Estimates, from a fitted model

For each compound: ML-estimated highest zone-center phonon frequency [cm⁻¹]; ML-estimated thermal conductivity κ [W/(cm K)]
Co3Ge9N14: 855 0.162
K0.99Ca0.01Mn0.02Zn0.01FeS1.98 (space group C2/c): 409 0.0323
Sb2CrO6: 793 0.094
Cu0.6Ag0.4I: 141 0.00496
HoSb3: 159 0.151
Fe2MnNiO6: 671 0.060
Mg2As1.91P0.09O7: 1057 0.0485
Ag5SiO4(OCs): 849 0.0071